# Estimates from a network trained on simulations (not calculations)

BaIrIn6 in Immm
functional: ML-r2SCAN
estimated energy band gap: 0.0 eV

1L Sb<sub>2</sub>Te<sub>3</sub>/ZrSiTe
functional: ML-r²SCAN+rVV10 with HSE06 band edges
remark: this method failed a lab check
barrier height Φ<sub>Bn</sub>: 0.4 eV

HoMgGa in Ama2
functional: ML-r2SCAN
bulk resistivity at room temperature: 41 μΩ·cm

NH<sub>4</sub>Ga(CO<sub>3</sub>)(OH)<sub>2</sub> in Pnma
functional: ML-r²SCAN+rVV10
remark: without LO-TO splitting
highest optical phonon frequency at Γ: 3627 cm-1

BaSr<sub>6</sub>Mg<sub>2</sub>Cd<sub>3</sub>W<sub>4</sub>O<sub>24</sub> in P-1
functional: ML-HSE06
estimated energy band gap: 4.5 eV

La13Si9WClO40 in Cc
functional: ML-r2SCAN
remark: without LO-TO splitting
highest optical phonon frequency at Γ: 1033 cm-1

Hf<sub>4</sub>NbN<sub>5</sub> in P-6m2
functional: ML-r2SCAN
free-carrier plasma frequency: 3.3 eV

GeSe in R3m, Ge<sub>Se</sub> defect
functional: ML-r²SCAN+rVV10 with HSE06 band edges
remark: further charges may be stable
(0/-1) defect level above the top of the valence band: 0.1 eV

Li<sub>6</sub>CaTe<sub>4</sub> in P4<sub>2</sub>/nmc, (001) surface plane, from the bulk band edges
functional: ML-r2SCAN
VBM depth below vacuum: 4.4 eV

Dy<sub>2</sub>O<sub>3</sub>(110) (Ia-3)/NaScO<sub>2</sub>(0001) (R-3m)
functional: ML-r²SCAN+rVV10 with HSE06 band edges
remark: 4f levels left out
valence band offset (Dy<sub>2</sub>O<sub>3</sub> relative to NaScO<sub>2</sub>): -0.2 eV

amorphous Ta<sub>0.66</sub>Mg<sub>0.34</sub>O<sub>1.99</sub>
functional: ML-r²SCAN+rVV10
remark: a learned potential made the glass
density: 6.9 g cm⁻³

Pnma Ca3AsN(110) on Fd-3m Si(111)
functional: ML-r²SCAN+rVV10 with HSE06 band edges
valence band offset (Ca<sub>3</sub>AsN relative to Si): 0.2 eV

FrNaMo<sub>2</sub>O<sub>4</sub> in C2/m
functional: ML-PBEsol+U
total (electronic + ionic) dielectric constant: 11

P-3m1 HfS2(0001) on F-43m InP(110)
functional: ML-r²SCAN+rVV10
remark: this method failed a lab check
ideal work of separation: 0.2 J m-2

C in P63/mmc, dilute O solute on C's site
functional: ML-r²SCAN+rVV10
solution energy relative to the elemental solute: 3.2 eV

Ac<sub>2</sub>CuO<sub>2</sub> in I4/mmm, (103) surface plane
functional: ML-r2SCAN
specific surface energy: 0.6 J m-2